Surrogate-model predictions

compound  method  ideal work of separation [J/m²]
hexagonal Mo$_2$GaC (10-10)/cubic YB$_{12}$ (110)  ML-estimated r²SCAN+rVV10  2.6
P4/mbm Nb3B2(100) on Pm-3m HfRu(110)  ML-estimated r²SCAN+rVV10  4.5